tetragonal Y₈AlS₄ [I4/m, No. 87] by ML-DFT-r2SCAN => ρ(300 K) 80 μΩ-cm
β-(Al₀.₃₇₅Ga₀.₆₂₅)₂O₃/β-Al₀.₂₅In₀.₂₅Ga₁.₅O₃ heterojunction grown on β-Al₀.₂₅Ga₁.₇₅O₃(001) by an ML model of a dielectric-dependent hybrid + SOC (remark: this method failed a lab check) => ΔEc (β-Al₀.₂₅In₀.₂₅Ga₁.₅O₃ relative to β-Al₀.₇₅Ga₁.₂₅O₃) -0.65 eV
orthorhombic MnCoSn [Pnma, No. 62], (013) surface by ML-DFT-r2SCAN => vacuum work function 4.33 eV
rhombohedral Mg₅Al₅Ni₆Ru₄ [R-3m, No. 166] by ML-DFT-HSE06 => estimated Eg 0.00 eV
melt-quenched amorphous Ga₁₁Ge₃₈Se₃₅Te₁₆ by ML-DFT-HSE06 (remark: a learned potential made the glass) => estimated band gap (tail states excluded) 1.69 eV
rhombohedral La₁₂YSn₂VO₂₄ [R-3, No. 148] by ML-DFT-r2SCAN => electron effective mass m* 18.5 m0
Im-3m W(110) grown on Pna2₁ MgSiN₂(100) by ML-r²SCAN+rVV10 (remark: this method failed a lab check) => work of separation (WoS) 2.64 J m-2
Al0.125Ga0.875P0.6875Sb0.3125/Si0.78125Ge0.21875 on Ge(110) by ML-HSE06 + SOC (remark: this method failed a lab check) => ΔEc (Si₀.₇₈₁₂₅Ge₀.₂₁₈₇₅ relative to Al₀.₁₂₅Ga₀.₈₇₅P₀.₆₈₇₅Sb₀.₃₁₂₅) -0.55 eV
largely disordered Al₃Cd on top of a-Al₂O₃ by ML-DFT-r2SCAN (remark: a learned potential made the glass; this method failed a lab check) => Φm,eff 3.56 eV
amorphous Sb64Mg36 oxide by ML-DFT-r2SCAN (remark: a learned potential made the glass) => estimated bandgap energy with band tails included 2.72 eV
orthorhombic BaSi₆N₈ [Imm2, No. 44] by ML-DFT-r2SCAN => ε_inf 4.43
HgZnTe2 [P-4m2], Te on Hg's site by ML-r²SCAN+rVV10 with HSE06 band edges (remark: further charges may be stable) => ε(0/+1) − Ev 0.21 eV
monoclinic S₁₀Na₂₁NbO₇ [P2₁, No. 4] by ML-r²SCAN+rVV10 => ΔEf -1.50 eV per atom
K8As2Te [Immm] by ML-DFT-r2SCAN => total (electronic + ionic) dielectric constant 11.9
orthorhombic Sc₂Zn₆InNi₂Pt [Amm2, No. 38], diffusion of interstitial Zn, path: the easiest by ML-r²SCAN on a learned potential's paths => diffusion energy barrier 0.27 eV
monoclinic Ni₅Ge₃ [Cm, No. 8], (010) surface by ML-RPBE => adsorption energy of atomic nitrogen at the GGA-RPBE level 0.63 eV
NiTa2O6 [Pbcn] by ML-r²SCAN+U, with HSE06's ε∞ => total (electronic + ionic) dielectric constant 24.3
K2DyYO4 [P2/m] by ML-DFT-r2SCAN => electron effective mass m* 0.70 m0
Na4UO5 [I4/m] by ML-r²SCAN+U => shear modulus 41.6 GPa
Cu, dilute Se solute by ML-DFT-r2SCAN => ΔH_sol (elemental solute reference) 0.71 eV
hexagonal BeTe [P6₃mc, No. 186], Li_Be center by an ML model of the study of a defect (r²SCAN, against HSE06's band edges, with one trapped carrier's self-interaction removed) (remark: further charges may be stable) => defect formation energy for a midgap Fermi level, minimized over the allowed atomic chemical potentials -0.25 eV
Cu3LuZn2O6 [P21/m] by ML-DFT-HSE06 => estimated Eg 2.36 eV
RhSc on amorphous ZrO2 with 4.5 O/nm² between them by ML-DFT-r2SCAN (remark: a learned potential made the glass) => work of separation W_sep without relaxation 4.36 J m-2
Au(111) deposited on NaCl(001) by ML-r²SCAN+rVV10 (remark: this method failed a lab check) => interfacial cleavage energy 0.41 J m-2